Estimates, from a fitted model

For each compound: ML-estimated phonon thermal conductivity [W/(m K)]; ML-estimated tensile modulus [GPa]; ML-estimated Vickers hardness H_V [GPa]; ML-estimated enthalpy of formation from the elements [eV per atom]; ML-estimated Debye temperature [kelvin]
copper indium aluminum telluride CuIn₀.₃Al₀.₇Te₂ | 3.98, 58, 2.28, -0.42, 220
Bi₂SiTe₄ | 0.472, 48, 0.85, -0.21, 160
YBi2Se3 | 0.85, 55, 1.27, -0.93, 180
Sc-Co-Sn compound ScCoSn | 5.7, 140, 6.0, -0.56, 360
lead tantalum selenide Pb₀.₉₉₅Ta₀.₀₀₅Se | 1.78, 67, 0.493, -0.50, 160
Pr-Ho-Ni-Bi compound Pr₀.₉₄Ho₀.₀₆Ni₀.₇₂Bi₂.₁₄ | 1.22, 77, 2.17, -0.65, 180
zirconium cobalt iridium antimonide ZrCo₀.₉₅Ir₀.₀₅Sb | 11.8, 200, 7.8, -0.80, 390
barium magnesium cadmium antimonide BaMg₂Cd₃Sb₄ | 0.93, 51, 1.59, -0.48, 200
CdPAu | 1.71, 76, 2.54, -0.14, 200
niobium iron antimonide NbFeSb₃ | 2.86, 170, 5.8, -0.25, 310
scandium copper antimonide Sc₅CuSb₃ | 4.07, 120, 4.67, -0.92, 320
praseodymium thallium lithium sulfide PrTlLi₂S₃ | 1.28, 58, 1.85, -1.57, 250
LaSb₂Te | 2.42, 79, 2.08, -1.06, 220
Ca-La-Bi compound Ca₃.₇La₀.₃Bi₃ | 0.97, 54, 1.75, -0.98, 190
TiSeTe₀.₄₂O₀.₅₈ | 2.82, 55, 2.65, -1.64, 220
aluminum nickel sulfide Al₂NiS₄ | 9.0, 76, 4.55, -1.13, 350
titanium iron carbide TiFe₂C | 29.9, 350, 11.5, -0.38, 640
cadmium hafnium phosphide CdHf₅P₃ | 7.2, 210, 8.1, -1.06, 300
scandium cobalt antimonide ScCoSb | 5.7, 150, 7.1, -0.75, 340
strontium dysprosium antimonide Sr₃DySb₃ | 1.31, 61, 2.24, -1.21, 210
AlGeTe3 | 1.52, 41, 1.74, -0.34, 190
lutetium nickel cobalt antimonide LuNi₀.₇Co₀.₃Sb | 3.90, 150, 6.8, -0.84, 300
Ta-Zn-Mg compound TaZnMg | 5.9, 160, 5.2, -0.09, 330
K6BiSb | 0.53, 17, 0.58, -0.49, 160
sodium magnesium arsenide Na₄MgAs₂ | 1.22, 35, 1.96, -0.59, 280
BaP4Ir2 | 7.4, 150, 9.3, -0.90, 300
aluminum indium copper telluride Al₀.₁₉In₀.₈₁CuTe₂ | 3.63, 53, 1.99, -0.36, 200
V-Al-Rh compound VAlRh₂ | 8.6, 260, 6.4, -0.66, 420
Yb-Fe-Zn-Cd compound YbFe₂Zn₁₉.₄Cd₀.₆ (Fd3̄m, cubic) | 1.66, 120, 4.70, -0.12, 300
zirconium cobalt iridium antimonide ZrCo₀.₉₆Ir₀.₀₄Sb | 12.3, 200, 7.8, -0.80, 390
praseodymium cerium cobalt phosphide PrCe₃Co₈P₈ | 5.7, 220, 8.1, -1.02, 450
Ru-Sn compound RuSn₃ | 1.77, 110, 3.63, -0.18, 250